{"compound": "trigonal HgHfS2", "space_group": "P3m1, trigonal", "method": "ML-r2SCAN+rVV10", "conduction-band effective mass [m_e]": 0.4}
{"compound": "monoclinic Gd3AlFe2Se2S8", "space_group": "C2/c, monoclinic", "method": "ML-r²SCAN", "lattice contribution to the thermal conductivity at room temperature (directional average, single isotope per element, r2SCAN + BTE) [W m-1 K-1]": 1.1}
{"compound": "SrYAsN2", "space_group": "Cmm2", "method": "ML-HSE", "predicted band-gap energy [eV]": 0.2}
{"compound": "ZrO2–Al2O3–Ta2O5 glass (82.4 mol% ZrO2, 11.8 mol% Al2O3, 5.9 mol% Ta2O5)", "method": "ML-r2SCAN with HSE06's shift", "remark": "a learned potential made the glass; this method failed a lab check", "predicted optical band gap Eg from the Tauc plot [eV]": 5.1}
{"compound": "phoenicochroite (Pb2CrO5)", "method": "ML-r²SCAN", "static dielectric constant κ": 25}
{"compound": "tetragonal Be13C5N2", "space_group": "I-4m2, tetragonal", "method": "ML-r²SCAN", "predicted band-gap energy [eV]": 1.7}
{"compound": "orthorhombic Zn2SnO4", "space_group": "Imma, orthorhombic", "system": "N incorporated on the O sublattice, in the growth that favours it most", "method": "ML-r2SCAN with HSE06 band edges", "remark": "further charges may be stable", "formation energy for EF in the middle of the band gap [eV]": 2.8}
{"compound": "tetragonal Ti5RhPd4", "space_group": "P4/mmm, tetragonal", "system": "(210) surface plane", "method": "ML-r²SCAN", "surface energy γ [J/m²]": 2.0}
{"compound": "B2O3–HfO2–SiO2 glass (52.7 mol% B2O3, 29 mol% HfO2, 18.3 mol% SiO2)", "method": "ML-r2SCAN with HSE06's shift", "remark": "a learned potential made the glass; this method failed a lab check", "predicted optical band gap Eg from the Tauc plot [eV]": 6.5}
{"compound": "Hg3ZnTe4", "space_group": "I-42m", "system": "Li on Hg's site", "method": "ML-HSE", "remark": "further charges may be stable", "acceptor ionization energy (0/1-) [eV]": 0.0}
{"compound": "orthorhombic ZrTaTi10Mo5Rh2", "space_group": "Cmm2, orthorhombic", "method": "ML-r²SCAN", "unscreened plasma frequency [eV]": 3.6}
{"compound": "crystalline MoZrC2 on top of Al2O3", "method": "ML-r²SCAN", "remark": "a learned potential made the glass", "unrelaxed W_sep [J/m²]": 1.3}
{"compound": "rhombohedral Ca2PbTiO6", "space_group": "R3, rhombohedral", "system": "neutral vacancy on the O sublattice, O-rich", "method": "ML-r²SCAN", "formation enthalpy [eV]": 2.2}
{"compound": "Ta2O5–Y2O3–Al2O3–HfO2 glass (43.8 mol% Ta2O5, 39 mol% Y2O3, 7.6 mol% Al2O3, 9.5 mol% HfO2)", "method": "ML-r2SCAN+rVV10", "remark": "a learned potential made the glass", "Young's modulus [GPa]": 109}
{"compound": "single-layer arsenene on a Pb(110) electrode", "method": "ML-r2SCAN+rVV10 with HSE06 band edges", "remark": "this method failed a lab check", "electron injection barrier [eV]": 0.6}
{"compound": "rhombohedral In2O3", "space_group": "R-3c, rhombohedral", "system": "Zn incorporated on the In sublattice", "method": "ML-r2SCAN with HSE06 band edges", "remark": "further charges may be stable", "acceptor ionization energy (0/1-) [eV]": 1.2}